Mn5Ni7O12 [P3m1] by ML-r²SCAN+U → hole mass 3.8 m_0
Cu3Nb2Te4Se2 [C2/m] by ML-r2SCAN meta-GGA → shear elastic modulus 19.1 GPa
cadmium silicon arsenide [I-42d], neutral silicon vacancy (VSi), Si-rich by ML-r²SCAN+rVV10 → energy of formation 2.40 eV
CuFeMn3Ti4Hf3 [Cm], (010) surface by ML-r2SCAN meta-GGA → E_vac − E_F 4.05 eV
In2AlN3 [Imm2], Se on N's site by an ML model of the study of a defect (r²SCAN, against HSE06's band edges) (remark: further charges may be stable) → defect formation energy for a midgap Fermi level, minimized over the allowed atomic chemical potentials 0.98 eV
In6MgHf [P4/mmm] by ML-r2SCAN meta-GGA → plasma frequency ω_p 5.47 eV
Mg2RuO4 [P4122] by ML-PBEsol+U → clamped-ion dielectric permittivity ε(∞) 5.96
cubic GaSb(110)/monoclinic BiVO4(11-1) stack, fit 2 by ML-r²SCAN+rVV10 with HSE06 band edges → VBO (film relative to the substrate) 2.57 eV
Rh2Re3Cr9Hf4 [P6_3/mcm] by ML-r2SCAN meta-GGA → heat of formation -0.11 eV/atom
Ba3YRhO6 [R-3c] by ML-r2SCAN meta-GGA → mean linear CTE at 300 K 11.1 ppm/K
Y3La3P2Se3O3 [C2/m] by ML-HSE06 hybrid DFT → clamped-ion dielectric permittivity ε(∞) 6.98
Tb2BaO4 [Cmcm] by ML-PBE0 → static ε_r 20.4
Ga2Ge2O7 [P21/c], Au on O's site by ML-r²SCAN with HSE06 band edges (remark: further charges may be stable) → charge-state transition level (0/+) referenced to the VBM 3.14 eV
FrRbF4 [P-1], (001) surface, from the bulk band edges by ML-r2SCAN meta-GGA → ionization potential (IP) 6.10 eV
a-(Al2O3)0.92(Ta2O5)0.08 by ML-r²SCAN+rVV10 (remark: a learned potential made the glass) → mass density (ρ) 3.80 g/cm³
hexagonal Cr2AlC(10-10)/rhombohedral LiTaO3(11-20) by ML-r²SCAN+rVV10 with HSE06 band edges (remark: this method failed a lab check) → n-type Schottky barrier 0.83 eV